A fitted model's guesses for known or invented materials (not calculations).

[ML-RPBE] MgCo3Cu2Te12(100) surface in P2/m: energy of hydrogen adsorption with the revised Perdew–Burke–Ernzerhof (RPBE) functional = 0.17 eV
[an ML model of the study of adsorption in HSE06+D4 (starting from r²SCAN's structures)] Rb2Pd9Pt4Rh2Te30(0001) surface in P-31m: energy change on hydrogen adsorption using the HSE06 hybrid functional with Grimme's D4 dispersion = -0.10 eV
[an ML model of the study of adsorption in HSE06 (starting from r²SCAN+rVV10's structures)] TcSbS(010) surface in P2_1/c: CO adsorption energy (HSE06) = -1.72 eV
[an ML model of the study of adsorption in HSE06 (starting from r²SCAN's structures)] Na6Ag5H5F16 in P1, (010) surface: CO adsorption energy (HSE06) = -0.41 eV